{"compound": "Hf2Pd9Sn", "space_group": "P4/mmm, #123", "method": "ML-r²SCAN", "bulk modulus [GPa]": 183}
{"compound": "amorphous In48La40Ga12 oxide", "method": "ML-r2SCAN+rVV10", "remark": "a learned potential made the glass", "Young's modulus [GPa]": 90}
{"compound": "EuP5O14", "space_group": "P2_1/c, #14", "method": "ML-r²SCAN", "hole mass [m_e]": 27.2}
{"compound": "Ti6Be2V4NiMo6", "space_group": "R-3m, #166", "method": "ML-r²SCAN", "plasma frequency [eV]": 2.94}